Estimated by a model fitted to DFT

With ML-predicted r²SCAN, we obtain for vanadium interstitial migration in wurtzite BeO (q = +2) a migration barrier of 1.94 eV.
With ML-predicted r2SCAN, we obtain for Fe atom at an interstitial site in charge state +3 in HfZrO4 (ordered ferroelectric) a migration barrier of 2.53 eV.
With ML-estimated r2SCAN, we obtain for S migration by the interstitial mechanism in ZnSe (F-43m) (zinc-blende, charge +1) a hopping barrier for long-range diffusion of 0.72 eV.
With estimated HSE06, we obtain for vacancy-mediated Te_O (V_O partner) [-2] in Al2O3 (corundum) a hopping barrier for long-range diffusion of 5.11 eV.
With ML-estimated r2SCAN, we obtain for interstitial Ti diffusion in Si2N2O (Cmc21) (orthorhombic, charge +4) a migration barrier of 1.23 eV.
Calculations on Re_Nb bound to a nearest-neighbour Nb vacancy in Nb (bcc) with surrogate r2SCAN yield a migration barrier of 1.48 eV.
Calculations on P-site C with an adjacent P vacancy [+2] in zinc-blende InP with ML-r2SCAN yield an energy barrier for diffusion (excluding formation) of 2.22 eV.
Calculations on Sn on the C site paired with a C vacancy in charge state -1 in SiC (F-43m) (3C) with ML-r2SCAN yield a long-range migration barrier of 5.77 eV.
With surrogate r2SCAN, we obtain for diffusing Pt interstitials in the 0 charge state in ZrSiO4 (zircon-type) a migration barrier of 0.33 eV.
With ML-predicted HSE06, we obtain for the +1 state of interstitial Ag in diamond an activation energy for migration of 2.42 eV.
With ML-predicted r2SCAN, we obtain for Fe migration by the vacancy mechanism in GaAs (F-43m) (zinc-blende, on Ga's site, paired with a vacancy of Ga, charge +2) a kinetic barrier to long-range diffusion of 2.36 eV.
With ML-HSE06, we obtain for the -3 state of vacancy-assisted Fe on Ti sites (with V_Ti) in TiO2 (rutile) a migration barrier of 1.9 eV.
Calculations on the -2 state of Ta_Ga bound to a nearest-neighbour Ga vacancy in zinc-blende GaSb with ML-HSE06 yield a migration barrier of 1.98 eV.
Calculations on Bi migration by the vacancy mechanism in CoSi2 (Fm-3m) (fluorite-type, on Co's site, paired with a vacancy of Co) with ML-estimated r2SCAN yield an energy barrier for diffusion (excluding formation) of 3.17 eV.
With estimated r2SCAN, we obtain for O on the Ni site paired with a Ni vacancy in NiSi2 (fluorite-type) an energy barrier for diffusion (excluding formation) of 2.82 eV.
Calculations on Al-site Ga with an adjacent Al vacancy in Al (fcc) with surrogate r2SCAN yield a migration barrier of 0.84 eV.
With ML-estimated r2SCAN, we obtain for As_Al with a neighbouring V_Al, q = -1 in AlN (wurtzite) a rate-limiting migration barrier of 2.91 eV.
With estimated r2SCAN, we obtain for the interstitial In atom in the +1 charge state in CdTe (F-43m) (zinc-blende) a migration barrier of 0.87 eV.
Calculations on interstitial Sb diffusion in Ga2O3 (C2/m) (β-phase, charge +1) with estimated r2SCAN yield a diffusion barrier of 0.59 eV.
Calculations on Ir-site Br with an adjacent Ir vacancy in Ir (Fm-3m) (fcc) with ML-r2SCAN yield a diffusion barrier of 1.98 eV.
Calculations on Lu_int with charge +3 in ZrO2 (P21/c) (monoclinic) with ML-predicted HSE06 yield an activation energy for migration of 2.24 eV.
Calculations on Ti on the Y site paired with a Y vacancy in the -2 charge state in rhombohedral YOF with ML-estimated r2SCAN yield a long-range migration barrier of 3.1 eV.
Calculations on the Nb_Zn-V_Zn pair carrying total charge +1 in ZnO (wurtzite) with ML-estimated HSE06 yield a migration barrier of 1.84 eV.
Calculations on the Cl_W–V_W complex in W (bcc) with surrogate r2SCAN yield a migration barrier of 1.82 eV.